Approximate values from a learned model for possibly hypothetical materials

ML-r2SCAN+rVV10 run on orthorhombic RbGdMo2O8 (Pbcn, orthorhombic) finished: shear modulus = 20.3 GPa
ML-DFT (r2SCAN) run on Y3Ba9Al2 (Immm) finished: shear modulus = 8.9 GPa
ML-DFT (r2SCAN) run on cubic NaLuRuH6 (F-43m, cubic) finished: shear modulus = 56 GPa
ML-DFT (r2SCAN) run on Mg3N6C8 (P63) finished: shear modulus = 26.1 GPa
ML-DFT (r2SCAN) run on orthorhombic Sr2Pt2Sn (Immm, orthorhombic) finished: shear modulus = 30.9 GPa
ML-DFT (r2SCAN) run on ZnGa2SnO6 (R3) finished: shear modulus = 80 GPa
ML-DFT (r2SCAN) run on Y3Co2Ga3 (Cmcm) finished: shear modulus = 40.6 GPa
ML-DFT (r2SCAN) run on orthorhombic MnTiS4 (Ama2, orthorhombic) finished: shear modulus = 18.8 GPa
ML-DFT (PBEsol) run on Ti2TcSi6 (C222) finished: shear modulus = 139 GPa
ML-r2SCAN+rVV10 run on rhombohedral Y2Te3 (R-3c, rhombohedral) finished: shear modulus = 17.9 GPa
ML-DFT (r2SCAN) run on orthorhombic BiZnF6 (Pbcn, orthorhombic) finished: shear modulus = 21.7 GPa
ML-DFT (r2SCAN) run on monoclinic AgAlAs2O7 (P21/c, monoclinic) finished: shear modulus = 48.6 GPa
ML-DFT (r2SCAN) run on ZnCu4Ni2BRu (P3) finished: shear modulus = 65 GPa
ML-r2SCAN+rVV10 run on monoclinic Sr22Be2SiSb8Se14 (Cm, monoclinic) finished: shear modulus = 24.9 GPa
ML-DFT (PBEsol) run on K4U3Bi2PbO15 (C2/m) finished: shear modulus = 38.0 GPa
ML-r2SCAN+rVV10 run on triclinic SbHg2F (P-1, triclinic) finished: shear modulus = 8.6 GPa